Ta(100)/single-layer SnS junction; ML-r2SCAN+rVV10 with HSE06 band edges (remark: this method failed a lab check); electron barrier height: 0.88 eV
orthorhombic BaMgF4(010)/tetragonal AlInAs2(112) [zincblende (110)] interface; ML-r2SCAN+rVV10 with HSE06 band edges; valence band offset (film relative to the substrate): -6.11 eV
CdInPS in R3m, C on the S site; an ML model of the study of a defect (r2SCAN+rVV10, against HSE06's band edges) (remark: further charges may be stable); ΔEf of the defect at midgap under optimal growth conditions for its formation: 3.81 eV
amorphous As12Ge39Se49; ML-r2SCAN+rVV10 (remark: a learned potential made the glass); modulus of elasticity: 26.3 GPa